Surrogate-model predictions

Calculations on mobile interstitial Hf [+2] in zircon, ZrSiO4 with estimated r2SCAN yield a rate-limiting migration barrier of 0.52 eV. Calculations on the Ge_Ga-Ta_Ga complex in hexagonal GaN with ML-HSE06 (remark: shallow levels aren't counted) yield a transition level above valence band (+3/+2) of 2.04 eV. With ML-HSE06, we obtain for the 1NN complex of one Ni atom in an interstitial position with the Li-on-Al substitution in alpha-Al2O3 (R-3c) a reaction energy gain for Li_Al(0) + Ni_i(+2) → Li_Al–Ni_i(+2) of 2.58 eV. With estimated HSE06, we obtain for a Cd_Zr substitution beside barium in place of one zirconium atom in monoclinic ZrO2 (remark: shallow levels aren't counted) a transition level below conduction band (+1/0) of 4.6 eV. Calculations on the nearest-neighbour pair of N at a site normally held by O and the Mg-on-Y substitution in bixbyite Y2O3 with ML-estimated HSE06 yield a binding energy associated with Mg_Y(-1) + N_O(+4) → Mg_Y–N_O(+3) of 2.55 eV. With surrogate HSE06, we obtain for the Fe_Al-Y_Al complex in wurtzite AlN (P63mc) (remark: shallow levels aren't counted) a position of the 0/-1 level above the VBM of 3.32 eV. With surrogate HSE06, we obtain for Be at a site normally held by Zn in the first coordination shell of Be at a site normally held by Zn in wurtzite ZnO an energy gain upon Be_Zn(0) + Be_Zn(0) → Be_Zn–Be_Zn(0) of -0.08 eV. With ML-HSE06, we obtain for P on O's site next to interstitial Cu in monoclinic HfO2 (remark: shallow levels aren't counted) a E(+7/+6) − E_VBM of 1.22 eV.